Estimates from a network trained on simulations for known or invented materials (not calculations).

With ML-r²SCAN, we obtain for PtFe(001) in Pmma a work function Φ of 4.95 eV.

Calculations on amorphous W0.59Mg0.2B0.21 alloy with ML-r²SCAN (remark: a learned potential made the glass) yield a density ρ of 12.85 g/cm^3.

With ML-r²SCAN with HSE06 band edges, we obtain for Zr5Pb3 on top of c-BN(001) (remark: this method failed a lab check) an n-type Schottky barrier of 3.04 eV.

With ML-r²SCAN+rVV10, we obtain for CuGeAlSe in Pca2_1 a ΔEf of -0.29 eV atom⁻¹.

With ML-r²SCAN+rVV10 with HSE06 band edges, we obtain for monolayer BiOBr on PdBi2 (remark: this method failed a lab check) an n-type Schottky barrier of -0.44 eV.

With ML-HSE06 with spin–orbit coupling, we obtain for the In0.25Al0.75As0.125P0.875/GaP heterojunction on AlP(001) (remark: this method failed a lab check) a valence-band edge of the first layer above that of the second layer of -0.23 eV.

Calculations on Li2Sr2Ge2Te5 in P-3m1 with ML-evGW0 yield an estimated energy gap of 1.92 eV.

Calculations on fcc Ag(111)/orthorhombic CuSbS2(001) with ML-r²SCAN+rVV10 with HSE06 band edges (remark: this method failed a lab check) yield an n-type Schottky barrier of 0.48 eV.

Calculations on Cd2Sr3Li5(110) in Cmmm with ML-r²SCAN yield a work function Φ of 2.69 eV.

With ML-r²SCAN with HSE06 band edges, we obtain for YAg on top of diamond(111) (remark: this method failed a lab check) an n-type Schottky barrier of 4.18 eV.

With ML-GGA-PBEsol, we obtain for Al24Ga7BiN32 in Cm a shear modulus μ of 109 GPa.

With ML-r²SCAN+rVV10 with HSE06 band edges, we obtain for the wurtz-stannite Cu2ZnSiS4(010)/hexagonal LaBr3(10-10) interface a valence-band edge of the film above that of the substrate of 2.00 eV.

Calculations on the zircon-type ZrSiO4(110)/orthorhombic MgB4(100) interface with ML-r²SCAN+rVV10 with HSE06 band edges yield a valence-band edge of the film above that of the substrate of -5.55 eV.

Calculations on Be2YB2O6F in Pmn2_1 with ML-DD-r²SCANH with spin-orbit coupling yield an estimated energy gap of 9.48 eV.

Calculations on P4/nmm Bi2OS2(001) on P21/c SrNb2O6(011), fit 2 with ML-r²SCAN+rVV10 with HSE06 band edges yield a valence-band edge of the film above that of the substrate of 1.71 eV.

With ML-r²SCAN, we obtain for S and Mg on each other's sites in MgS in P63mc (charge: 0) an E_f (close antisite pair) of 7.19 eV.

With ML-r²SCAN, we obtain for YNaS4 in P4/nbm a κL (avg., isotopically pure, 300 K, r2SCAN-BTE) of 3.18 W/m-K.

Calculations on a-Ge0.5As0.16Se0.23S0.11 with ML-r²SCAN with HSE06's shift (remark: a learned potential made the glass; this method failed a lab check) yield an estimated optical band gap (Tauc) of 0.63 eV.

With ML-r²SCAN+rVV10, we obtain for monolayer PtS2 on Pd(100) an unrelaxed work of adhesion of 1.88 J/m2.

With ML-r²SCAN+rVV10, we obtain for Bi3Hg5In5Te5C2 in Amm2 a bulk modulus K of 34.4 GPa.

Calculations on an As dopant on a Se site in AlLa3Se6 in Cmc2_1 with an ML model of the study of a defect (r²SCAN, against HSE06's band edges, with one trapped carrier's self-interaction removed) (remark: further charges may be stable) yield a formation energy of the defect with the Fermi level at mid-gap, under growth conditions that favour it of 0.98 eV.

Calculations on Fm-3m Cu(110) on Pbam PbZrO3(001) with ML-r²SCAN+rVV10 with HSE06 band edges (remark: this method failed a lab check) yield an n-type Schottky barrier of 0.82 eV.

With ML-DD-RSH-CAM, we obtain for a missing As atom in InZnAsTe in R3m (remark: further charges may be stable) a (0/+) thermodynamic transition level above the valence band edge of 0.84 eV.

Calculations on fcc Al(100)/tetragonal SnO2(100), fit 3 with ML-r²SCAN+rVV10 with HSE06 band edges (remark: this method failed a lab check) yield an n-type Schottky barrier of -0.61 eV.

Calculations on ZrAgRbSe3 in P2_1/m with ML-r²SCAN yield a κL (avg., isotopically pure, 300 K, r2SCAN-BTE) of 1.01 W/m-K.

With ML-HSE, we obtain for C7H9BO3 in P2_1/c an ion-clamped dielectric constant of 2.68.

Calculations on Ir4La9CeO24 in I4/m with ML-r²SCAN yield an estimated energy gap of 0.05 eV.

Calculations on amorphous Sb27Ga25Te48 with ML-r²SCAN with HSE06's shift (remark: a learned potential made the glass; this method failed a lab check) yield an estimated optical band gap (Tauc) of 0.66 eV.

With ML-r²SCAN+rVV10, we obtain for Tl18GdTeI3Br16 in P2_13 an average electron effective mass of 1.37 m_e.

Calculations on TaAgO2 in P6_3/mmc with ML-r²SCANh (remark: without LO-TO splitting) yield a maximum zone-center phonon frequency (no LO-TO splitting) of 744 1/cm.

With ML-r²SCAN+rVV10, we obtain for ML WSSe (S side down) contacted by Ru(11-20) an unrelaxed work of adhesion of 1.80 J/m2.

Calculations on InY4Se3 in R-3m with ML-r²SCAN yield a shear modulus μ of 37.2 GPa.